Output of a DFT surrogate for materials that may not exist (not first-principles results)

Within ML-r2SCAN, Ba3LiCrSi6S17 (space group I41/amd) (remark: without LO-TO splitting) is found to have a maximum zone-center phonon frequency (no LO-TO splitting) of 636 cm⁻¹.
Within ML-r2SCAN+rVV10, bilayer Zr2S (remark: this method failed a lab check) is found to have a work of separation of 0.441 J/m².
non-crystalline As–Te (23 at.% As and 77 at.% Te) was studied in ML-r2SCAN+D3 (remark: a learned potential made the glass), where its energy of formation (E_form) equals 0.12 eV per atom.
Within ML-GW (G0W0@r2SCAN), MgPtO3 (space group Cmcm) is found to have a predicted VBM–CBM gap of 3.42 eV.
CsLaZnS3(001) surface (space group Cmcm) was studied in ML-r2SCAN+rVV10, where its VBM depth below vacuum equals 5.01 eV.
magnesium hexafluorogermanate (MgGeF6) (space group P-31c) (T = 300 K) was studied in ML-r2SCAN+U, where its isotope-pure lattice thermal conductivity (LTC) equals 7.2 W/m-K.
non-crystalline Si0.536C0.144N0.32:H (3 at.% H, 2.424 g/cc) was studied in ML-r2SCAN+rVV10 (remark: a learned potential made the glass), where its Young's modulus E equals 167 GPa.
Within ML-r2SCAN+U and HSE06, Ba2PTaS6 (space group I4/mmm) is found to have a static relative permittivity of 21.1.
Zn0.4375Cd0.5625Se/GaP on GaAs(001) was studied in ML-HSE06 + SOC (remark: this method failed a lab check), where its conduction band offset ΔE_c (positive if lower in Zn0.4375Cd0.5625Se) equals 0.42 eV.
The (10-11) surface of Hf3Al2Pd19Au6 (space group P-3) was studied in ML-r2SCAN, where its WF equals 4.69 eV.
2L-TaI3 was studied in ML-r2SCAN+rVV10 (remark: this method failed a lab check), where its work of separation equals 0.232 J/m².
Within ML-r2SCAN, the (01-15) surface of NdZr3F15 (space group R3m) (remark: 4f levels left out) is found to have a VBM depth below vacuum of 9.66 eV.
A neutral missing Tl atom (V_Tl) in TlAgMgCdS4 (space group P222_1) (thallium-rich environment) was studied in ML-r2SCAN, where its E_form equals 3.52 eV.
Within ML-r2SCAN, NiMo3Pd10Rh(31-3) surface (space group C2/m) is found to have a WF of 4.94 eV.
Within ML-r2SCAN+rVV10, YPd3Au3S9 (space group P-31m) (remark: without LO-TO splitting) is found to have a maximum zone-center phonon frequency (no LO-TO splitting) of 415 cm⁻¹.
C9H14O2(001) surface (space group P2_1) was studied in ML-r2SCAN+rVV10, where its VBM depth below vacuum equals 5.22 eV.
Na(110) bonded to BeO(10−10) (wurtzite structure) was studied in ML-r2SCAN+rVV10 with HSE06 band edges, where its E_c − E_F at the interface equals 3.78 eV.
Within ML-HSE06, YFe3As3 (space group P2_1/m) is found to have a predicted VBM–CBM gap of 0.00 eV.
Within ML-r2SCAN, a neutral missing Pt atom (V_Pt) in Ti8Ga6Sn4Pt21 (space group P4/mmm) (platinum-rich environment) is found to have an E_form of 0.55 eV.
amorphous Ti51Ni26Hf16Al7 oxide was studied in ML-r2SCAN+rVV10 (remark: a learned potential made the glass), where its formation energy relative to the pure elements equals -3.08 eV per atom.
Within ML-r2SCAN+D3, amorphous Ge12S88 (remark: a learned potential made the glass) is found to have a predicted electronic gap not counting tail states of 2.48 eV.
Within ML-r2SCAN, a-Co–Nb (91 at.% Co and 9 at.% Nb) (remark: a learned potential made the glass) is found to have a density ρ of 8.92 g/cc.
Within ML-r2SCAN with HSE06 band edges, C on N's site in NaPO3NH3 (space group P63) (remark: further charges may be stable) is found to have a (0/-) acceptor level above the valence band of 2.65 eV.
a CuNi electrode on a-ZrO2 was studied in ML-r2SCAN (remark: a learned potential made the glass), where its unrelaxed interfacial separation energy per unit area equals 1.55 J/m².